Estimated by a model fitted to DFT

- hafnon, HfSiO4, complex of beryllium on the hafnium site and a Se_O substitution: estimated HSE06 charge-conserving binding energy for Be_Hf(0) + Se_O(+2) → Be_Hf–Se_O(+2) 4.61 eV
- rock-salt MgO, arsenic substituting for magnesium next to an oxygen atom at an interstitial site: ML-estimated HSE06 binding energy (positive if they attract) (between neutral defects) 1.99 eV
- fluorite CeO2, Ce monovacancy with substitutional Ga on the Ce site as its nearest neighbour: surrogate HSE06 (remark: shallow levels aren't counted) position of the -2/-3 level above the VBM 1.47 eV
- monoclinic ZrO2, nearest-neighbour configuration of the Na-on-Zr substitution and the Nb-on-Zr substitution: ML-predicted HSE06 pair binding energy (Na_Zr(-3) + Nb_Zr(0) → Na_Zr–Nb_Zr(-3)) 0.16 eV